# Neural-network predictions for known or invented materials

SrZrxSn1−xO3 (x = 0.25)/LaxY1−xScO3 (x = 0.5) on a (001) NdScO3 substrate / an ML model of a dielectric-dependent hybrid+SOC (remark: this method failed a lab check) / valence band lineup (SrZr0.25Sn0.75O3 measured from La0.5Y0.5ScO3) -0.69 eV
Sr0.5Pb0.5Zr0.25Hf0.75O3/KxNa1−xTaO3 (x = 0.5) on a (001) CaZr0.5Ti0.5O3 substrate / an ML model of a dielectric-dependent hybrid+SOC (remark: this method failed a lab check) / valence band lineup (Sr0.5Pb0.5Zr0.25Hf0.75O3 measured from K0.5Na0.5TaO3) 1.17 eV